Estimates, from a fitted model

# ML-estimated band gap energy [eV]
HoNb0.4Ta0.6O4 4.6
AgMnN2 1.2
NaHoSe1.95S0.05 3.1
Cs2Na0.5Ag0.5ScI6 2.6
CoCu2SnSe1.6S2.4 1.2
BiOBr0.92I0.08 2.3
NaAg2SbO4 2.4
C6Mn(VO5)2 2.6